These calculated values have been blurred a little, so none is exact.

For diffusion of interstitial Fe in hafnium zirconate (HfZrO4) (No. 7, ordered ferroelectric, triply positive, unpaired electrons: 1) (remark: If the spin changes on the way, to 3 unpaired electrons, the barrier in r2SCAN in the smaller cell could be as low as 2.37 eV; If the spin changes on the way, to 5 unpaired electrons, the barrier in r2SCAN could be as low as 2.23 eV; If the spin changes on the way, to 5 unpaired electrons, the barrier in HSE06 could be as low as 2.06 eV), the Em along [1 0 0] expected from approximate HSE06 is about 3.29 eV.
For diffusion of interstitial Zn in aluminum(III) oxide (Al2O3) (No. 12, θ-phase, net charge 0), approximate r2SCAN gives the Em along [0 1 0] as about 0.4 eV.
The approximate HSE06 value of the Em (3D) for Cl migration by the vacancy mechanism in MgO (Fm-3m, rock-salt, on O's site, paired with a vacancy of O, charge +1) (remark: At the highest saddle the closed shell isn't the lowest electronic state) is about 4.6 eV.
In the case of diffusion of interstitial C in scandium sesquioxide (Sc2O3) (No. 206, bixbyite, net charge +4), the Em (3D) from approximate HSE06 is about 2.4 eV.
With the approximate r2SCAN functional, the Em (3D) for diffusion of P-site S via P vacancies in indium monophosphide (InP) (net charge 0) works out to 2.47 eV.
